| Formula | Symmetry | Functional | Imaginary part of the dielectric constant due to interband transitions at 0.75 eV |
|---|---|---|---|
| CaRhPtZn$_{2}$ | I-4m2, No. 119 | ML-r2SCAN | 31.7 |
| Ba$_{2}$Sc$_{4}$Ag$_{6}$Bi$_{3}$ | R-3m, No. 166 | ML-r2SCAN | 21.7 |
| MgRuZn$_{4}$ | Pmma, No. 51 | ML-r2SCAN | 35.3 |
| In$_{2}$Pd$_{5}$Al | Pbam, No. 55 | ML-r2SCAN | 59 |
| Ti$_{2}$V$_{2}$Zr | I4/mmm, No. 139 | ML-r2SCAN | 51.1 |
| LaTiVGa$_{2}$ | R-3m, No. 166 | ML-r2SCAN | 31.2 |
| YGaNi$_{4}$Si$_{2}$ | P-6m2, No. 187 | ML-r2SCAN | 22.8 |
| BaIrSi | Cmce, No. 64 | ML-r2SCAN | 23.1 |
| LaScIn$_{4}$Rh$_{2}$ | Cm, No. 8 | ML-r2SCAN | 38.5 |
| PdTi39N40 | P-6m2 | ML-r2SCAN | 60 |
| BaCa$_{3}$Pt | Pmn2$_{1}$, No. 31 | ML-r²SCAN+rVV10 | 44.0 |
| Sr$_{4}$PtSb | C2/c, No. 15 | ML-r2SCAN | 23.2 |
| Sc$_{15}$Al$_{2}$Zn$_{3}$Si$_{5}$ | Pmmn, No. 59 | ML-r2SCAN | 40.7 |
| HfPdGa$_{5}$ | P4/mmm, No. 123 | ML-r2SCAN | 46.9 |
| Ca$_{4}$PtCu$_{3}$ | Pmm2, No. 25 | ML-r2SCAN | 30.9 |
| Sc3ZrAu4 | R-3m | ML-r2SCAN | 35.3 |
| TmNiAl$_{2}$ | Cmcm, No. 63 | ML-r2SCAN | 25.6 |
| Sr$_{2}$Au$_{6}$Ga$_{3}$ | P-62m, No. 189 | ML-r2SCAN | 53 |
| Ta$_{2}$Nb$_{3}$Al | Cmmm, No. 65 | ML-r2SCAN | 66 |
| ScCoCuIn | Fmmm, No. 69 | ML-r2SCAN | 37.6 |
| Sr$_{2}$MgIr$_{3}$As$_{4}$ | P-4m2, No. 115 | ML-r2SCAN | 37.0 |
| Y6ZnMg5 | Cmmm | ML-r2SCAN | 15.0 |
| MgSc$_{5}$Sn$_{2}$ | Pbam, No. 55 | ML-r2SCAN | 39.7 |
| Ca$_{4}$SnBi$_{2}$ | C2/m, No. 12 | ML-r²SCAN+rVV10 | 4.59 |